Surrogate-model predictions

{"formula": "baddeleyite-type hafnium(IV) oxide", "case": "H at an interstitial site neighboring a C-on-Hf substitution", "xc": "surrogate hybrid DFT (HSE06)", "Eb (C(Hf)[-4] + H(i)[-1] -> (C(Hf)–H(i))[-5], isolated defects minus complex) [eV]": 1.12}
{"formula": "4H-carborundum", "sg": "P63mc", "case": "S-on-Si substitution neighboring a F-on-C substitution", "xc": "ML-hybrid DFT (HSE06)", "Eb (EF at the CBM, isolated defects minus complex) [eV]": 2.99}